Neural-network predictions for materials that may not exist

ML-r²SCAN run on Y2NiGa10 (space group I4/mmm) finished: plasma frequency ωp = 3.8 eV
ML-r²SCAN run on Ca8Pd2Sn (space group #12) finished: plasma frequency ωp = 2.3 eV
ML-r²SCAN run on Cu3La2Sn4Zn (space group #115) finished: plasma frequency ωp = 3.8 eV
ML-r²SCAN run on AuIrLa2Sc (space group #223) finished: plasma frequency ωp = 3.5 eV
ML-r²SCAN run on CrGa3Mg2 (space group #63) finished: plasma frequency ωp = 3.3 eV
ML-r²SCAN run on AlMgPdRh (space group #216) finished: plasma frequency ωp = 5.9 eV
ML-r²SCAN run on As4CaFe5Pd6Th (space group #6) finished: plasma frequency ωp = 1.9 eV
ML-r²SCAN run on AuGe3La2Pt4 (space group #115) finished: plasma frequency ωp = 4.2 eV
ML-r²SCAN+rVV10 run on Cu2GaNiP4 (space group #31) finished: plasma frequency ωp = 3.5 eV
ML-r²SCAN run on GaMn2Rh4Si (space group #223) finished: plasma frequency ωp = 3.9 eV
ML-r²SCAN run on GaLa2Pt (space group #11) finished: plasma frequency ωp = 2.9 eV
ML-r²SCAN run on MgPdY2 (space group #123) finished: plasma frequency ωp = 4.1 eV
ML-r²SCAN run on Ba6Mg2Mn2N8Rh (space group #7) finished: plasma frequency ωp = 0.8 eV
ML-r²SCAN run on Mn2Pt9Zr (space group #123) finished: plasma frequency ωp = 4.2 eV
ML-r²SCAN+rVV10 run on Ag2Al4Ca3 (space group #12) finished: plasma frequency ωp = 3.7 eV
ML-r²SCAN run on Bi2CuTi8 (space group #12) finished: plasma frequency ωp = 1.3 eV
ML-r²SCAN+U run on F5Na2Zn (space group #71) finished: plasma frequency ωp = 1.6 eV
ML-r²SCAN run on CuEu8Pt2 (space group #12) finished: plasma frequency ωp = 1.6 eV
ML-r²SCAN run on AlTaZn2 (space group #123) finished: plasma frequency ωp = 5.3 eV
ML-r²SCAN run on Ba3Hg4Pb7 (space group #12) finished: plasma frequency ωp = 2.9 eV
ML-r²SCAN+rVV10 run on Pu5Te8 (space group F-43m) finished: plasma frequency ωp = 0.7 eV
ML-r²SCAN run on CoFe4Sn (space group #123) finished: plasma frequency ωp = 5.1 eV
ML-r²SCAN run on Ag11Ca2In5 (space group #107) finished: plasma frequency ωp = 4.9 eV
ML-r²SCAN run on ordered Zr0.5Ti0.5C (space group #160) finished: plasma frequency ωp = 3.1 eV